Predictions of a model fitted to DFT for known or invented materials.

ML-r²SCAN with HSE06's shift predicts that Se0.39Ge0.24Te0.22In0.15 glass (remark: a learned potential made the glass; this method failed a lab check) has an estimated optical gap E_opt from Tauc extrapolation of 0.91 eV. ML-r2SCAN gives Bi3Hf2Mg4Rh6Ta (P4/mmm) a plasma frequency ωp of 3.07 eV. ML-HSE06 predicts that a (01-15) slab of silver aluminate (AgAlO2) (R-3m) (from the bulk band edges) has an IP of 5.41 eV. ML-HSE06 gives Sc2Zn2Sn4GeHF13 (P-1) an estimated band gap of 2.54 eV. ML-r²SCAN with HSE06's shift predicts that Al0.41La0.32Si0.27O1.64 glass (remark: a learned potential made the glass; this method failed a lab check) has an estimated optical gap E_opt from Tauc extrapolation of 6.28 eV. ML-r²SCAN+rVV10 predicts that N2Na4Zn(10-14) (R-3m) (from the bulk band edges) has an IP of 2.60 eV. ML-r²SCAN with HSE06 band edges predicts that Fe on the Sn site in GeO8Sn3 (Immm) (remark: further charges may be stable) has a (0/−) CTL above the VBM of 1.78 eV. ML-HSE06 predicts that a (100) slab of tellurium dioxide (TeO2) (P4_2/mbc) (from the bulk band edges) has an IP of 7.30 eV. ML-r2SCAN predicts that Ga5MnZr (P4/mmm) has a plasma frequency ωp of 3.49 eV. ML-HSE06 + SOC gives an Al0.3125Ga0.6875As0.625P0.375/AlP0.6875Sb0.3125 heterostructure grown on InP(001) (remark: this method failed a lab check) a valence band discontinuity ΔEv (positive if higher in the first layer) of 0.08 eV. ML-r2SCAN predicts that TiSi (Cmcm) (remark: without LO-TO splitting) has a highest Γ-point phonon frequency of 458 cm-1. ML-r2SCAN predicts that InSi23(111) (Pm-3n) has a surface energy per unit area of 1.14 J/m^2. ML-r2SCAN predicts that Ac3CdNaO6 (R-3c) has a hole effective mass of 2.76 m₀. ML-HSE06 gives O6PbSnSr2 (P2_1/c) an estimated band gap of 2.34 eV. ML-r²SCAN+rVV10 with HSE06 band edges gives Cl on the Se site in aluminum selenide (Al2Se3) (P2/m) (remark: further charges may be stable) a (+/0) CTL above the VBM of 2.04 eV. ML-r²SCAN+rVV10 gives Hf5Ni2SbTe5(10-2) (Pm) a surface energy per unit area of 0.59 J/m^2. ML-r²SCAN+rVV10 with HSE06 band edges gives a cobalt (0001) coating on sodium tantalate (001) (orthorhombic perovskite structure) an n-type Schottky barrier height of 0.28 eV. ML-r2SCAN gives glassy W0.72B0.17Ca0.11 (remark: a learned potential made the glass) a mass density of 14.04 g/cm³. ML-G0W0 with spin-orbit coupling gives Ba2GaO6P (I4/m) an estimated band gap of 4.25 eV. ML-r²SCAN+rVV10 gives Te0.42S0.3Se0.15Si0.13 glass (remark: a learned potential made the glass) a Young's modulus (Y) of 15.7 GPa. ML-r²SCAN+rVV10 gives FeLa3Ga10 (C2/m) a compression modulus of 77 GPa. ML-r2SCAN predicts that AgAl7La4Zn11 (C2) has a shear modulus G of 48.7 GPa. ML-r²SCAN with HSE06 band edges predicts that interstitial H in Bi2Si3O9 (P63/m) (in the growth that favours it most) (remark: further charges may be stable) has a formation energy (EF = Eg/2) of 0.98 eV. ML-RPBE gives GaGe5Hf3(001) (C2) a C adsorption energy (RPBE) of 2.31 eV.